Surrogate-model predictions for real and hypothetical materials (not calculations).

Crystal & Theory & Remark & Density [g/cc] \\
\hline
amorphous Hf41Ta40Ti19 oxide & ML-r2SCAN+rVV10 & a learned potential made the glass & 7.78 \\
a-Ti0.67Zr0.33O2 & ML-r2SCAN+rVV10 & a learned potential made the glass & 4.50 \\
amorphous C82Ta18 oxide & ML-r2SCAN+rVV10 & a learned potential made the glass & 4.00 \\
amorphous aluminum lutetium oxynitride (Lu/(Al+Lu) = 0.45, N/(N+O) = 0.19) & ML-r2SCAN+rVV10 & a learned potential made the glass & 6.33 \\
a-Y0.46Si0.35Al0.19O1.675 & ML-r2SCAN+rVV10 & a learned potential made the glass & 3.94 \\
amorphous silicon titanium boron oxynitride (Ti/(Si+Ti+B) = 0.27, B/(Si+Ti+B) = 0.11, N/(N+O) = 0.05) & ML-r2SCAN+rVV10 & a learned potential made the glass & 2.55 \\
a-Sn0.57Pb0.22La0.21O1.675 & ML-r2SCAN+rVV10 & a learned potential made the glass & 6.79 \\
amorphous Zr0.71W0.21Al0.08 alloy & ML-r²SCAN & a learned potential made the glass & 8.33 \\
a-Ta0.85Al0.11Sc0.04O2.35 & ML-r2SCAN+rVV10 & a learned potential made the glass & 7.07 \\
amorphous Mg16In35Te49 & ML-r2SCAN+rVV10 & a learned potential made the glass & 5.37 \\
a-La0.45Zr0.22Ba0.16Al0.17O1.53 & ML-r2SCAN+rVV10 & a learned potential made the glass & 5.48 \\
amorphous As33Ti44Se23 & ML-r2SCAN+rVV10 & a learned potential made the glass & 4.87 \\
amorphous Co65B17Zr18 & ML-r²SCAN & a learned potential made the glass & 7.93 \\
a-In0.26As0.14Te0.6 & ML-r2SCAN+rVV10 & a learned potential made the glass & 5.63 \\
a-Hf0.42Ga0.26Sn0.21Zn0.11O1.76 & ML-r2SCAN+rVV10 & a learned potential made the glass & 7.50 \\
amorphous boron aluminum magnesium silicon oxynitride (Al/(B+Al+Mg+Si) = 0.19, Mg/(B+Al+Mg+Si) = 0.19, Si/(B+Al+Mg+Si) = 0.04, N/(N+O) = 0.67) & ML-r2SCAN+rVV10 & a learned potential made the glass & 2.54 \\
a-Al0.31Y0.28Si0.22Zn0.19O1.515 & ML-r2SCAN+rVV10 & a learned potential made the glass & 4.00 \\
amorphous silicon lanthanum hafnium oxynitride (La/(Si+La+Hf) = 0.32, Hf/(Si+La+Hf) = 0.17, N/(N+O) = 0.19) & ML-r2SCAN+rVV10 & a learned potential made the glass & 5.16 \\
a-Sn0.71Ta0.29O2.145 & ML-r2SCAN+rVV10 & a learned potential made the glass & 6.98 \\
a-Si0.34Te0.25Se0.41 & ML-r2SCAN+rVV10 & a learned potential made the glass & 3.65 \\
amorphous Sb18Ge7Se75 & ML-r2SCAN+rVV10 & a learned potential made the glass & 4.70 \\
amorphous C88Zr12 oxynitride with 22% N & ML-r2SCAN+rVV10 & a learned potential made the glass & 3.54 \\
amorphous zirconium titanium oxynitride (Ti/(Zr+Ti) = 0.15, N/(N+O) = 0.24) & ML-r2SCAN+rVV10 & a learned potential made the glass & 5.39 \\
amorphous W0.81Ti0.1B0.09 alloy & ML-r²SCAN & a learned potential made the glass & 16.36 \\